These calculated values have been blurred a little, so none is exact.

When C migration by the interstitial mechanism in Y2O3 (Ia-3, bixbyite, charge -2) is treated with approximate HSE06, the migration barrier (along [0 1 0]) is 1.96 eV.
For the partition energy (inside Al0.25Ga0.75As less inside GaAs) for B substituting for Al or Ga at the Al₀.₂₅Ga₀.₇₅As/GaAs(001) interface (1.56·10¹⁴ at./cm²), the approximate r²SCAN value is about -0.07 eV.
Note that the approximate r²SCAN+rVV10 unrelaxed work of separation for the monolayer PtSe₂/TiC(100) interface is 1.23 J/m².
Property: transition level below conduction band (+2/+1); system: a nitrogen–yttrium defect pair (NO–YHf) in HfZrO₄ (Pc, ordered mixed crystal) (remark: N_O–Y_Hf(+1) is lower with its parts further apart); approximate HSE06 value: 3.60 eV.
In the case of orthorhombic Bi₂TeO₆(010) deposited on orthorhombic Y₃TaO₇(010), the conduction offset (film less substrate) from approximate r²SCAN+rVV10 with HSE06 band edges is about -1.93 eV.
[approximate r²SCAN+rVV10 with HSE06 band edges] The conduction offset (film less substrate) for C2/m SrBi2O4(100) on Fd-3m ZnGa2O4(110) is about 1.2 eV.
If you need the binding energy (positive if they attract) (F_O(+1) + v_Zn(0) → F_O–v_Zn(+1)) for a fluorine–vacancy defect pair (FO–VZn) in zincite (ZnO), approximate r²SCAN gives about 1.23 eV.
Q: What is the approximate r²SCAN binding energy (positive if they attract) (Cd_Ga(0) + Cd_Ga(+1) → Cd_Ga–Cd_Ga(+1)) for a cadmium–cadmium defect pair (CdGa–CdGa) in alpha-GaN? A: 0.24 eV.
Our approximate r²SCAN (VASP, relaxed) estimate of the shift of the electron barrier for Ga for Si in the film (site 11, with 6 Ti, 1 Ge and 2 Si as neighbours) at a contact of amorphous Ti0.50(Si,Ge)0.50 on Si0.5Ge0.5, sample 4 is 0.03 eV.
